Learned estimates of DFT results.

## NaSb₂RuF₈ (#10)
ML-r2SCAN shifted to the HSE06 gap results
onset of direct absorption at 1 per μm: 2.9 eV